Properties predicted by machine learning for real and hypothetical materials (not simulated directly):

Compound & Method & Result \\
\hline
F-43m BeTe(110)/R-3 CaSnO₃(10-14) heterojunction & ML-r²SCAN+rVV10 with HSE06 band edges & valence band offset of BeTe with respect to CaSnO₃ 3.48 eV \\
Fdd2 Ba₃P₄(010)/Fm-3m CsF(100) heterojunction & ML-r²SCAN+rVV10 with HSE06 band edges & valence band offset of Ba₃P₄ with respect to CsF 5.02 eV \\